Source of all values: a machine-learned model estimating the named method's output, not calculations or measurements. Some random noise has been added.

Going by estimated r2SCAN meta-GGA, the segregation energy for an interstitial Cr atom at the buried interface of Zr5Si3 (Mn5Si3 type)-covered Si(111) (remark: an idealized interface) should be -3.19 eV.
Q: What is the estimated r2SCAN meta-GGA bulk-to-interface segregation energy for the Zn_i defect at the interface of Pb on SiGe(110) (remark: an idealized interface)? A: -2.48 eV.
For reference, the estimated r²SCAN+rVV10 relaxed adhesion energy (work per area to split the interface, minimized over which surface keeps the impurity) for Al(111) on TaB(111) with S at an areal density of 2.5 nm^-2 where the two meet (remark: this method has passed no lab check, and failed one on pairs that react) is about 1.84 J m-2.
Going by estimated HSE06 hybrid DFT, the E_bind for neutral defects (energy released on pairing) for a Hf substitutional on Ge neighboring a Ru substitutional on Si in zinc-blende SiGe (F-43m, no. 216, chemically ordered alloy) should be 0.99 eV.
